Estimated by a model fitted to DFT

Mo2GaC (0001) covered by Pb (100) | ML-r2SCAN+rVV10 | work of separation per unit area: 2.75 J/m2
KN3 (001) covered by KCl (100) | ML-r2SCAN+rVV10 | work of separation per unit area: 0.26 J/m2
Pnma NiGe(001) on I41md TaAs(001) | ML-r2SCAN+rVV10 | work of separation per unit area: 3.71 J/m2
P4/mmm MnIr(112) on Pm-3m VRh3(100) | ML-r2SCAN+rVV10 | work of separation per unit area: 4.73 J/m2